# Values estimated by a neural network for known or invented materials (not first-principles results)

Calculations on the interface of Ba0.5Sr0.5Hf0.25Ti0.75O3 with KTaO3, pseudomorphic on CaHfO3(001) with an ML model of a dielectric-dependent hybrid+SOC (remark: this method failed a lab check) yield a valence band offset of the first layer with respect to the second layer of 0.2 eV.
Calculations on the interface between RuCu and a-ZrO2 with ML-r²SCAN (remark: a learned potential made the glass; this method failed a lab check) yield a gate electrode EWF of 4.2 eV.